Calculated results with some random noise added

approximate HSE06 run on Hf0.5Zr0.5O2 in hafnia's polar orthorhombic form, with Hf and Zr in alternate (001) planes, one W atom in place of a host Hf atom as a nearest neighbour of a single Al atom replacing Hf finished: energy of the 0/-1 transition above the valence band top = 3.61 eV